Rough figures, taken from calculations and perturbed at random

At the approximate HSE06 level, the first-neighbour pair formed by substitutional B on the Ga site and Sn substituting for Ga in zinc-blende GaAs shows a binding energy for E_F pinned at mid-gap of 0.01 eV. According to approximate HSE06, a Sc_Hf substitution beside substitutional F on the O sublattice in polar orthorhombic HfO2 in Pca21 has a binding energy with pair and constituents neutral of 5.28 eV. According to approximate HSE06, the C_O substitutional defect and the Ti-on-Hf substitution on neighbouring sites in Hf0.5Zr0.5O2 in hafnia's polar orthorhombic form, with Hf and Zr in alternate (001) planes (remark: the host may rearrange around C_O–Ti_Hf(+6); C_O–Ti_Hf(+6) may not be converged; the host may rearrange around C_O(+6); C_O(+6) may not be converged) has a fixed-charge binding energy (q = +6) of 1.35 eV. At the approximate HSE06 level, Al substituting for Si and the F interstitial side by side in alpha-quartz SiO2 in P3221 (remark: Al_Si–F_i(0) can rearrange into a lower defect; Al_Si–F_i can rearrange into a lower defect) shows a location of ε(0/-1) above the valence band edge of 2.41 eV. At the approximate HSE06 level, Mg on Al's site next to Zr on Al's site in α-Al2O3 in R-3c shows a binding energy for E_F pinned at the valence band's top of 0.2 eV. At the approximate HSE06 level, a complex of F substituting for O and Mg at an Al site in rhombohedral LaAlO3 shows a +2/+1 charge-state transition energy above the VBM of 0.07 eV. According to approximate HSE06, one Ge atom in place of a host C atom and the C_i defect side by side in diamond has a ε(+1/0) referenced to the valence band edge of 1.22 eV. At the approximate DFT-HSE06 level, the complex formed by a vanadium-on-Si substitution and a F-on-C substitution in 4H-SiC in P6$_3$mc, No. 186 shows a binding energy (positive if they attract) (F_C(+1) + vanadium_Si(-1) → F_C–vanadium_Si(0)) of 1.65 eV.